Machine-learning estimates, not calculations

Calculations on a cobalt–nitrogen defect pair (Co_{i}–N_{O}) in zincite (zinc oxide) with ML-estimated DFT-HSE06 yield a binding energy (energy cost of separating the pair) for neutral pair from neutral constituents of 1.98 eV. With ML-predicted DFT-HSE06, we obtain for a magnesium–arsenic defect pair (Mg_{Hf}–As_{O}) in ordered Hf0.5Zr0.5O2 in Pc, No. 7 (ordered mixed crystal) a binding energy (energy cost of separating the pair) for neutral pair from neutral constituents of 4.31 eV.